Machine-learning estimates, not calculations

{"compound": "Im-3m Ta(100) on top of Fm-3m NdN(100)", "method": "ML-estimated r2SCAN+rVV10", "remark": "this method failed a lab check: work of separation", "work of separation W_sep [J/m²]": 2.56}
{"compound": "I4/m CsAgO(101) on Pmc21 ScAlN2(100) [wurtzite (11-20)]", "method": "ML-estimated r2SCAN+rVV10", "work of separation W_sep [J/m²]": 1.16}